Approximate values from a learned model for materials that may not exist.

Calculations on the (001) face of Mg15AlIn2Ga2 (space group P4/mmm) with ML-r2SCAN yield an adsorption energy of CO by r2SCAN of -0.70 eV.
With ML-r2SCAN, we obtain for the (111) surface of RhAlSi (space group F-43m) an adsorption energy of CO by r2SCAN of -1.06 eV.
Calculations on the (100) face of NiSi3 (space group P21/m) with ML-r2SCAN yield an adsorption energy of H by r2SCAN of -0.36 eV.
Calculations on the (110) surface of ScPd8Te2 (space group Immm) with ML-RPBE yield an adsorption energy of Cl by RPBE of -0.93 eV.
Calculations on the (010) face of ThHfO4 (space group C2/c) with an ML model of the study of adsorption in HSE06+D4 (starting from r²SCAN's structures) yield an adsorption energy of H2O by HSE06+D4 of -0.91 eV.
Calculations on the (001) face of Mg2Pb5Sn3 (space group P4/mmm) with ML-RPBE yield an adsorption energy of O by RPBE of 0.55 eV.
Calculations on the (21-1) face of HfTaO4 (space group P21/c) with ML-r2SCAN yield an adsorption energy of OH by r2SCAN of -2.27 eV.
With an ML model of the study of adsorption in HSE06+D4 (starting from r²SCAN's structures), we obtain for the (201) surface of HfFeAs2 (space group Pnma) an adsorption energy of S by HSE06+D4 of -1.83 eV.
Calculations on the (001) face of NiRh3Ir (space group P-1) with ML-RPBE yield an adsorption energy of CO by RPBE of -1.67 eV.
With an ML model of the study of adsorption in HSE06+D4 (starting from r²SCAN's structures), we obtain for the (131) face of ZrGeSi2 (space group Cmcm) an adsorption energy of H by HSE06+D4 of -0.30 eV.
Calculations on the (10-1) face of SrRuZn3 (space group C2/m) with ML-r2SCAN yield an adsorption energy of Cl by r2SCAN of -2.29 eV.
Calculations on the (110) face of Cs3Te22 (space group I4/m) with ML-RPBE yield an adsorption energy of CO by RPBE of 0.04 eV.
Calculations on the (001) face of Y16Nb4P5N15 (space group I4) with an ML model of the study of adsorption in HSE06 (starting from r²SCAN's structures) yield an adsorption energy of O by HSE06 of -0.75 eV.
Calculations on the (001) surface of NiPd2Zr3 (space group P21/c) with ML-r2SCAN yield an adsorption energy of N by r2SCAN of -2.30 eV.
Calculations on the (132) surface of La3Co2Ga2 (space group Immm) with ML-RPBE yield an adsorption energy of H by RPBE of -0.69 eV.
Calculations on the (0001) face of Li2ZnGeC6 (space group P-6m2) with ML-RPBE yield an adsorption energy of O by RPBE of 0.92 eV.
With ML-BEEF-vdW, on RPBE's structures, we obtain for the (11-20) face of SmPtAs (space group P63/mmc) an adsorption energy of H by BEEF-vdW of -0.62 eV.
With ML-BEEF-vdW, on RPBE's structures, we obtain for the (100) surface of CoGaGe (space group Pnma) an adsorption energy of CO by BEEF-vdW of -1.25 eV.
With ML-r2SCAN, we obtain for the (110) surface of GaSb (space group F-43m) an adsorption energy of H by r2SCAN of 0.61 eV.
Calculations on the (203) surface of Ta4O5 (space group P42/nmc) with ML-r2SCAN yield an adsorption energy of F by r2SCAN of -2.38 eV.
With an ML model of the study of adsorption in HSE06 (starting from r²SCAN's structures), we obtain for the (010) face of Ba3Au4Sb2 (space group C2/m) an adsorption energy of H by HSE06 of -0.21 eV.
Calculations on the (100) face of Au8Sn3Bi3 (space group C2/m) with ML-RPBE yield an adsorption energy of COOH by RPBE of 0.09 eV.
With ML-RPBE, we obtain for the (02-21) surface of Sc8CAs3Te4 (space group R-3m) an adsorption energy of OH by RPBE of -1.37 eV.
With ML-r2SCAN, we obtain for the (10-10) face of LaCo2Ga3 (space group P6/mmm) an adsorption energy of H by r2SCAN of -0.49 eV.